These calculated values have been blurred a little, so none is exact.

We consider Be replacing Al or Ga at the interface of Al₀.₂₅Ga₀.₇₅As grown on GaAs(001) (1.56 × 10¹⁴ atoms per square centimeter), for which the approximate HSE substitutional impurity energy on the aluminum site in the bulk region of Al₀.₂₅Ga₀.₇₅As, referenced to the principal interface site is 0.02 eV.
In approximate HSE, the 2D migration barrier in the (0 0 1) plane associated with the Hf–vacancy pair moving on the Al sublattice in rhombohedral aluminum(III) oxide (Al₂O₃) (R-3c, no. 167, corundum, q = -2) is about 2.40 eV.
The electron barrier height for Fm-3m ZrB12(110) on Fm-3m HfO2(110) (remark: this method failed a lab check: a barrier's change between two metals on one substrate), according to approximate r2SCAN+rVV10 with HSE06 band edges, is 1.7 eV.
For the E_bind for neutral defects (positive if bound) of substitutional B on the Si site adjacent to a vacancy on the C sublattice (B_{Si}–V_{C}) in 3C-carborundum (F-43m, no. 216), approximate HSE yields about 3.5 eV.
We report the approximate r²SCAN substitutional impurity energy on the gallium site in the second atomic plane of GaAs, referenced to the principal interface site for Mn in place of Ga or In at the interface of In0.5Ga0.5P on GaAs(001) (1.56×10¹⁴ per cm²) as about 0.12 eV.
Next is interstitial P (Pᵢ) diffusion in cubic gallium monoarsenide (GaAs) (F-43m, no. 216, zinc-blende, q = -1), where approximate HSE puts the E_m (3D) at 0.67 eV.
For substitutional F on the O site adjacent to a vacancy on the Si sublattice (F_{O}–V_{Si}) in zircon (ZrSiO₄) (remark: F_O–v_Si can rearrange into a lower defect; v_Si(0) can rearrange into a lower defect; the host may rearrange around v_Si(0); v_Si can rearrange into a lower defect), we find the approximate HSE E_bind for neutral defects (positive if bound) to be 5.5 eV.
Method: approximate HSE; property: migration energy barrier along the [0 0 1] direction; structure: Cr migration by the interstitial mechanism in GeO2 (P3121, α-quartz, charge +3, unpaired electrons: 3); value: 1.08 eV.
Approximate HSE predicts the (0/2−) charge transition level below the CBM for substitutional Al on the Zr site adjacent to substitutional Sc on the Zr site (Al_{Zr}–Sc_{Zr}) in monoclinic zirconium(IV) oxide (P2₁/c, no. 14) (remark: the host may rearrange around Al_Zr–Sc_Zr(0)) to be 3.8 eV.
Note on Be on C's site next to O on C's site in C (Fd-3m): E_bind for Be_{C}′′ + O_{C}× -> (Be_{C}–O_{C})′′ (positive if bound) with approximate HSE is about 3.0 eV.
As for interstitial Hf (Hfᵢ) diffusion in trigonal germanium(IV) oxide (GeO₂) (P3₁21, no. 152, α-quartz, q = +2) (remark: The program warned of excitonic_instability at the lowest form or on the highest hop, so an electronic state may not be the lowest; At the highest saddle the closed shell isn't the lowest electronic state), the migration energy barrier along the [0 0 1] direction with approximate HSE comes out at about 2.86 eV.
The approximate r²SCAN (2+/+) charge transition level above the VBM for Li on Ga's site next to Li on Ga's site in beta-Ga2O3 (C2/m) (remark: the host may rearrange around Li_Ga–Li_Ga(+2); the host may rearrange around Li_Ga–Li_Ga(+1)) is 0.1 eV.
Result for interstitial Cu (Cuᵢ) diffusion in tetragonal germanium(IV) oxide (GeO₂) (P4₂/mnm, no. 136, rutile, q = +2, unpaired electrons: 1), approximate HSE level, migration energy barrier along the [0 0 1] direction: about 0.39 eV.
